ML estimates for real and hypothetical materials.

[ML-r²SCAN with HSE06 band edges] TiNi/6H-SiC(000-1) Schottky contact (remark: this method failed a lab check): hole barrier = 2.1 eV
[ML-r2SCAN meta-GGA] Ca2NiSi3 in Fmmm: elastic constant (C11) = 184 GPa
[ML-r²SCAN + spin-orbit coupling] orthorhombic CsSrVSe4 in #62: conduction spin splitting coefficient α = 0.000 eV Å
[ML-r²SCAN and HSE06] In3MnGaS7 in Ima2: total infrared intensity = 4525 km/mol
[ML-r2SCAN meta-GGA] tetragonal LaIr2AlSi in #129: transverse sound speed = 2.2 km/s
[ML-r²SCAN+rVV10] orthorhombic Sr2RhSb in #38: elastic constant (C66) = 20 GPa
[ML-r2SCAN meta-GGA] monoclinic K4OF in #10: resistivity times mean free path along best axis = 33 ×10⁻¹⁶ Ω m²
[ML-r2SCAN meta-GGA] orthorhombic Sc5ZrNi6 in #65: interband ε2 (1.5 eV) = 8